We used a machine-learned model to estimate what the named method would give for every value below; these are not calculations or measurements. Some random noise has been added.

We report the ML-estimated HSE06 neutral-pair binding energy (positive when the pair is more stable than its separate neutral parts) for a pair of adjacent defects in bixbyite In2O3 comprising the P-on-O substitution and Sb at a site normally held by In as 1.2 eV.
For an interstitial O atom directly beside an extra Hf atom between lattice sites in orthorhombic Si2N2O, ML-estimated HSE06 gives the binding energy (cost of moving the two defects far apart, all species neutral) as 5.8 eV.
Based on ML-estimated HSE06, the binding energy (drop in energy from two distant neutral defects to one neutral pair) for Au at an interstitial site paired with one Na atom in an interstitial position at nearest-neighbour distance in zinc-blende BAs is estimated at 2.3 eV.
The defect binding energy (pair and separate parts all uncharged, positive means bound) for La substituting for In in the first coordination shell of a single Se atom replacing P in InP (F-43m), according to ML-estimated HSE06, is 0.8 eV.
Here the pair binding energy for zinc-blende ZnSe with Fe occupying one Zn site sitting right next to one Br atom in place of a host Se atom (remark: all defects neutral) is given by ML-estimated HSE06 as about 0.92 eV.
For Pd at a site normally held by Ge and the O vacancy side by side in quartz-type GeO2, the ML-estimated HSE06 defect-pair binding energy (all species neutral, positive for attraction) is 3.71 eV.
In ML-estimated HSE06, the pairing energy (isolated neutral defects minus neutral pair, positive if bound) associated with the Zr interstitial with a single N interstitial as its nearest neighbour in hafnon, HfSiO4 is about 6.1 eV.
